Machine-learning estimates for known or invented materials (not first-principles results)

compound & symmetry & theory & remark & ω$_{max}$(Γ) [cm^-1] \\
\hline
monoclinic SrAu$_{4}$Se$_{5}$ & C2/m, no. 12 & ML-r²SCAN+rVV10 & without LO-TO splitting & 234 \\
Li2Y2FeS5 & Cm & ML-r²SCAN+rVV10 & without LO-TO splitting & 382 \\
trigonal La$_{6}$FeSn$_{2}$S$_{14}$ & P3, no. 143 & ML-r²SCAN & without LO-TO splitting & 384 \\
orthorhombic La$_{3}$GaO$_{6}$ & Cmc2$_{1}$, no. 36 & ML-r²SCAN & without LO-TO splitting & 630 \\
tetragonal Ti$_{2}$Zn$_{10}$Sn$_{3}$O$_{20}$ & I4$_{1}$/amd, no. 141 & ML-r²SCAN & without LO-TO splitting & 732 \\
orthorhombic magnesium diselenite (MgSe$_{2}$O$_{5}$) & Pbcn, no. 60 & ML-r²SCAN & without LO-TO splitting & 913 \\
triclinic C$_{12}$H$_{14}$Zn$_{4}$Se$_{2}$ & P-1, no. 2 & ML-r²SCAN+rVV10 & without LO-TO splitting & 3304 \\
monoclinic ordered Na$_{0.5}$Rb$_{0.5}$ScO$_{2}$ & P2/m, no. 10 & ML-r²SCAN & without LO-TO splitting & 589 \\
rhombohedral Pr(HZrO$_{2}$)$_{3}$ & R3m, no. 160 & ML-r²SCAN & without LO-TO splitting & 1581 \\
triclinic Ga$_{2}$O(CO$_{4}$) & P-1, no. 2 & ML-r²SCAN & without LO-TO splitting & 1562 \\
Sr4GaRuO8 & Cmmm & ML-r²SCAN & without LO-TO splitting & 778 \\
tetragonal Rb$_{2}$CaBr$_{4}$ & I4/mmm, no. 139 & ML-r²SCAN+rVV10 & without LO-TO splitting & 222 \\
orthorhombic CsFe$_{2}$Se$_{3}$ & Cmcm, no. 63 & ML-r²SCAN+rVV10 & without LO-TO splitting & 311 \\
YScS3 & R3c & ML-r²SCAN & without LO-TO splitting & 352 \\
monoclinic BaLa$_{2}$IrO$_{6}$ & P2$_{1}$/c, no. 14 & ML-HSE06 & without LO-TO splitting & 659 \\
triclinic W$_{3}$Se$_{2}$S$_{12}$ & P1, no. 1 & ML-r²SCAN & without LO-TO splitting & 503 \\